Surrogate-model predictions

surrogate HSE06 run on hexagonal La2O3, Cu_i defect next to the V_O defect (remark: shallow levels aren't counted) finished: transition level below conduction band (+1/-1) = 0.64 eV
ML-predicted HSE06 run on cubic Y2O3, single Sn atom replacing Y adjacent to a single Cl atom replacing O (remark: shallow levels aren't counted) finished: distance of the 0/-1 level below the conduction band = 0.74 eV